Formula & Theory & Unrelaxed separation energy per unit area [J m⁻²] \\
\hline
monolayer GeSe on Ir(100) & ML-r²SCAN+rVV10 & 3.39 \\
Ru(11-20) contact to Bi₂Te₃ monolayer & ML-r²SCAN+rVV10 & 4.07 \\
monolayer Bi2Te3 on Cr(110) & ML-r²SCAN+rVV10 & 3.39 \\
monolayer α-In2Se3 (tetrahedral In down) on CoSi2(111) & ML-r²SCAN+rVV10 & 0.31 \\
monolayer ZrSe2 on Au(111) & ML-r²SCAN+rVV10 & 0.65 \\
monolayer ZrS2 on Re(10-10) & ML-r²SCAN+rVV10 & 2.69 \\
PdBi₂ contact to ZrNCl monolayer & ML-r²SCAN+rVV10 & 0.29 \\
Hf(10-10) contact to GaS monolayer & ML-r²SCAN+rVV10 & 6.13 \\